Approximate values from a learned model

ML-r²SCAN+U run on rhombohedral TaV3O6 (R3) finished: hole mass = 5.5 m_e
ML-r²SCAN+U, with HSE06's ε∞ run on monoclinic Li4Ni3Zr5O16 (C2) finished: static dielectric constant = 18.7
ML-r²SCAN+rVV10 run on tetragonal copper gallium telluride (110)/tetragonal tetrapalladium sulfide (100) interface (remark: this method failed a lab check) finished: work of separation = 2.18 J/m²
ML-r2SCAN meta-GGA run on PtSe (P63/mmc), Pt and Se on each other's sites, charge: 0 finished: energy to exchange two nearby atoms = 2.52 eV
ML-HSE06 hybrid DFT run on C14Br18Cl2N2Pt (P-1) finished: estimated band gap = 2.83 eV
ML-r²SCAN+rVV10 run on tetragonal Tl2TeBr2Cl4 (I4/m) finished: mean electron effective mass = 0.65 electron masses
ML-r2SCAN meta-GGA run on (150) orthorhombic TaHf surface (Cmcm) finished: work function = 3.79 eV
ML-HSE06 with spin-orbit coupling where it matters, over all directions run on cubic HfOSe (P2_13) finished: mean electron effective mass = 1.05 electron masses